Values estimated by a neural network for materials that may not exist (not first-principles results)

amorphous Ga78Zn16W6 oxide; ML-r2SCAN+rVV10 (remark: a learned potential made the glass); density: 5.41 g/cm³